Estimated by a model fitted to DFT

## polar orthorhombic HfO2 in Pca21, pair made of substitutional Ag on the Hf site and substitutional La on the Hf site
estimated HSE results
binding energy Eb (Fermi level at the host's own trapped hole's level, positive means attraction): 0.49 eV

## α-SnO in P4/nmm, Ge on Sn's site next to interstitial N
estimated HSE results
binding energy Eb (neutral defects, positive means attraction): 0.34 eV